Approximate values from a learned model for possibly hypothetical materials

We ran ML-r2SCAN+rVV10 on amorphous Al59Fe28Nb13 oxide (remark: a learned potential made the glass) and found that its density is 3.98 g/cm³. When amorphous S0.31Zr0.26Te0.25Se0.18 is calculated with ML-r2SCAN+rVV10 (remark: a learned potential made the glass), the density is 4.73 g/cm³. When amorphous Zr0.61Ti0.3La0.09O1.96 is calculated with ML-r2SCAN+rVV10 (remark: a learned potential made the glass), the density is 5.17 g/cm³. When amorphous Ni48Si30B16Mo6 oxide is calculated with ML-r2SCAN+rVV10 (remark: a learned potential made the glass), the density is 3.62 g/cm³. When amorphous Ti0.44Ta0.37Si0.19O2.19 is calculated with ML-r2SCAN+rVV10 (remark: a learned potential made the glass), the density is 5.14 g/cm³. When amorphous Zn80Mg20 oxide is calculated with ML-r2SCAN+rVV10 (remark: a learned potential made the glass), the density is 4.98 g/cm³. When amorphous Bi0.71Ti0.29O1.65 is calculated with ML-r2SCAN+rVV10 (remark: a learned potential made the glass), the density is 7.59 g/cm³. When amorphous Si0.86Ge0.11Ti0.03Ox is calculated with ML-r2SCAN+rVV10 (remark: a learned potential made the glass), the density is 2.39 g/cm³. We ran ML-r2SCAN+rVV10 on amorphous Zr0.68Si0.32Ox (remark: a learned potential made the glass) and found that its density is 4.45 g/cm³. We ran ML-DFT-r2SCAN on amorphous Ta0.87B0.09Mo0.04 (remark: a learned potential made the glass) and found that its density is 15.48 g/cm³. When amorphous Se0.55Te0.4As0.05 is calculated with ML-r2SCAN+rVV10 (remark: a learned potential made the glass), the density is 4.99 g/cm³. When amorphous Ti0.58La0.42O1.79 is calculated with ML-r2SCAN+rVV10 (remark: a learned potential made the glass), the density is 5.09 g/cm³. When amorphous Ga0.5Bi0.5Ox is calculated with ML-r2SCAN+rVV10 (remark: a learned potential made the glass), the density is 7.08 g/cm³. When amorphous FeNbP (atomic ratio Fe:Nb:P = 67:14:19) is calculated with ML-DFT-r2SCAN (remark: a learned potential made the glass), the density is 7.37 g/cm³. When amorphous Ta0.71Zr0.2Nb0.09O2.4 is calculated with ML-r2SCAN+rVV10 (remark: a learned potential made the glass), the density is 6.92 g/cm³. When amorphous Si0.5Zr0.26Hf0.24Ox is calculated with ML-r2SCAN+rVV10 (remark: a learned potential made the glass), the density is 4.61 g/cm³. We ran ML-r2SCAN+rVV10 on amorphous Al0.52B0.48Ox (remark: a learned potential made the glass) and found that its density is 2.56 g/cm³. When amorphous Si0.52Na0.32P0.1Ba0.06O1.51 is calculated with ML-r2SCAN+rVV10 (remark: a learned potential made the glass), the density is 2.61 g/cm³. When amorphous Ge49Te17S19Si15 is calculated with ML-r2SCAN+rVV10 (remark: a learned potential made the glass), the density is 4.32 g/cm³. When amorphous Sb80Zr20 oxide is calculated with ML-r2SCAN+rVV10 (remark: a learned potential made the glass), the density is 5.57 g/cm³. When amorphous Si28.5La3.4Al2.4O65.7 is calculated with ML-r2SCAN+rVV10 (remark: a learned potential made the glass), the density is 2.72 g/cm³. When amorphous hafnium aluminum indium oxynitride (Hf0.59Al0.31In0.1O1.093N0.468) is calculated with ML-r2SCAN+rVV10 (remark: a learned potential made the glass), the density is 7.91 g/cm³. When amorphous Te0.79Si0.13As0.08 is calculated with ML-r2SCAN+rVV10 (remark: a learned potential made the glass), the density is 5.16 g/cm³. We ran ML-DFT-r2SCAN on amorphous Co73Y19P8 (remark: a learned potential made the glass) and found that its density is 7.16 g/cm³. We ran ML-r2SCAN+rVV10 on amorphous Se0.65Te0.3Ge0.05 (remark: a learned potential made the glass) and found that its density is 4.78 g/cm³. When amorphous Ta0.43Zn0.29Te0.28O1.93 is calculated with ML-r2SCAN+rVV10 (remark: a learned potential made the glass), the density is 6.60 g/cm³. We ran ML-r2SCAN+rVV10 on amorphous Pb80B20 oxide (remark: a learned potential made the glass) and found that its density is 7.53 g/cm³. When amorphous Zn0.49Al0.36Sr0.15O1.18 is calculated with ML-r2SCAN+rVV10 (remark: a learned potential made the glass), the density is 4.34 g/cm³. We ran ML-r2SCAN+rVV10 on amorphous Si46B25Co22Al7 oxide (remark: a learned potential made the glass) and found that its density is 2.60 g/cm³. We ran ML-r2SCAN+rVV10 on amorphous As0.53S0.47 (remark: a learned potential made the glass) and found that its density is 3.44 g/cm³. We ran ML-r2SCAN+rVV10 on amorphous Ga0.58Ge0.19Sb0.13Ag0.1 (remark: a learned potential made the glass) and found that its density is 6.10 g/cm³. When amorphous Te0.62Si0.19Zr0.14Zn0.05O1.95 is calculated with ML-r2SCAN+rVV10 (remark: a learned potential made the glass), the density is 4.91 g/cm³.